Estimated by a model fitted to DFT

ML-r2SCAN+rVV10 predicts that Fm-3m Rh(100) on Pm-3m PrCd(111) has a work of separation per unit area of 4.14 J/m².
ML-r2SCAN+rVV10 predicts that the CaZnF4(101) (I41/a)/BiVO4(110) (C2/c) interface has a work of separation per unit area of 1.23 J/m².
ML-r2SCAN+rVV10 gives the ZrSi(111) (Cmcm)/TaON(100) (P21/c) interface (remark: this method failed a lab check: work of separation) a work of separation per unit area of 1.73 J/m².
ML-r2SCAN+rVV10 predicts that the YSi2(11-20) (P6/mmm)/Fe(100) (Im-3m) interface has a work of separation per unit area of 3.61 J/m².
ML-r2SCAN+rVV10 predicts that the HfN(100) (Fm-3m)/Mg(10-10) (P63/mmc) interface has a work of separation per unit area of 1.54 J/m².
ML-r2SCAN+rVV10 predicts that the Ta2B(001) (I4/mcm)/CuGaO2(01-12) (R-3m) interface (remark: this method failed a lab check: work of separation) has a work of separation per unit area of 2.75 J/m².
ML-r2SCAN+rVV10 gives the CsCl(110) (Pm-3m)/ZnCr2O4(100) (Fd-3m) interface a work of separation per unit area of 0.7 J/m².
ML-r2SCAN+rVV10 predicts that the PdAs2(110) (Pa-3)/BaTiO3(100) (P4mm) interface (remark: this method failed a lab check: work of separation) has a work of separation per unit area of 0.67 J/m².
ML-r2SCAN+rVV10 gives the SnO(001) (P4/nmm)/GeSe(001) (Pnma) interface a work of separation per unit area of 0.35 J/m².
ML-r2SCAN+rVV10 predicts that the Ag(110) (Fm-3m)/TiSi(001) (Pnma) interface has a work of separation per unit area of 2.13 J/m².
ML-r2SCAN+rVV10 predicts that Fddd TiGe2(010) on Cmce P(010) (remark: this method failed a lab check: work of separation) has a work of separation per unit area of 0.6 J/m².
ML-r2SCAN+rVV10 gives the ZnF2(100) (P42/mnm)/PbTe(110) (Fm-3m) interface a work of separation per unit area of 0.66 J/m².
ML-r2SCAN+rVV10 predicts that the TlInS2(0001) (P63/mmc)/CuGaSe2(101) (I-42d) interface has a work of separation per unit area of 0.34 J/m².
ML-r2SCAN+rVV10 predicts that the YRh2(111) (Fd-3m)/Th(111) (Fm-3m) interface has a work of separation per unit area of 3.48 J/m².
ML-r2SCAN+rVV10 predicts that the Mo2N(101) (I41/amd)/ThOTe(001) (P4/nmm) interface (remark: this method failed a lab check: work of separation) has a work of separation per unit area of 1.58 J/m².
ML-r2SCAN+rVV10 predicts that the Ti5Se4(110) (I4/m)/LiPd(10-10) (P-6m2) interface has a work of separation per unit area of 1.92 J/m².
ML-r2SCAN+rVV10 predicts that Pm-3m HoTl(111) on P4/mbm Nb3Si2(110) has a work of separation per unit area of 3.15 J/m².
ML-r2SCAN+rVV10 predicts that the Ni2Si(001) (Pnma)/ZnO2H2(001) (P212121) interface (remark: this method failed a lab check: work of separation) has a work of separation per unit area of 1.51 J/m².
ML-r2SCAN+rVV10 gives the TiB2(10-11) (P6/mmm)/CuAl(001) (C2/m) interface a work of separation per unit area of 2.7 J/m².
ML-r2SCAN+rVV10 gives the RbI(100) (Fm-3m)/CsAuCl3(112) (I4/mmm) interface a work of separation per unit area of 0.13 J/m².
ML-r2SCAN+rVV10 predicts that the Ag(100) (Fm-3m)/CoAl(100) (Pm-3m) interface has a work of separation per unit area of 3.73 J/m².
ML-r2SCAN+rVV10 predicts that the TmAu(100) (Pm-3m)/SiO2(110) (I-42d) interface (remark: this method failed a lab check: work of separation) has a work of separation per unit area of 2.94 J/m².
ML-r2SCAN+rVV10 predicts that the Sc2C(01-11) (P-3m1)/MoSi2(001) (I4/mmm) interface has a work of separation per unit area of 3.86 J/m².
ML-r2SCAN+rVV10 predicts that Cmcm La3TaO7(110) on R-3m TlBiTe2(0001) has a work of separation per unit area of 0.89 J/m².